Approximate values from a learned model for known or invented materials (not first-principles results):

compound, theory, remark, energy of formation [eV atom⁻¹]
amorphous Sn0.66Te0.34O2, ML-r2SCAN+rVV10, a learned potential made the glass, -1.6
amorphous C77B18H5 at 1.862 g/cm³, ML-r2SCAN+rVV10, a learned potential made the glass, 0.5
amorphous Ga0.78H0.22 (1.960 g/cm3), ML-r2SCAN+rVV10, a learned potential made the glass, 0.1
amorphous Zr0.04P0.07C0.89 (3.424 g/cm3), ML-r2SCAN+rVV10, a learned potential made the glass, 0.6
amorphous Fe0.68Si0.18B0.05P0.09, ML-DFT (r2SCAN), a learned potential made the glass, -0.1
amorphous Al97Zr3 oxide, ML-r2SCAN+rVV10, a learned potential made the glass, -3.2
amorphous Zn62Ga20In11Zr7 oxide, ML-r2SCAN+rVV10, a learned potential made the glass, -1.9
amorphous Ni0.72Mo0.16Si0.12, ML-DFT (r2SCAN), a learned potential made the glass, -0.1
amorphous Hf0.47La0.31Nb0.22O1.955, ML-r2SCAN+rVV10, a learned potential made the glass, -3.6
amorphous Y0.44Si0.56, ML-DFT (r2SCAN), a learned potential made the glass, -0.6
amorphous S52P20Zn20Fe8 oxide, ML-r2SCAN+rVV10, a learned potential made the glass, -2.0
amorphous In57Mg43 oxide, ML-r2SCAN+rVV10, a learned potential made the glass, -2.2
amorphous Zr0.36Si0.64, ML-DFT (r2SCAN), a learned potential made the glass, -0.5
amorphous Pb0.7Zr0.3O1.3, ML-r2SCAN+rVV10, a learned potential made the glass, -2.1
amorphous Ti0.69Nb0.17Bi0.14O2.015, ML-r2SCAN+rVV10, a learned potential made the glass, -3.0
amorphous Ca0.55Ta0.31Si0.14, ML-DFT (r2SCAN), a learned potential made the glass, 0.1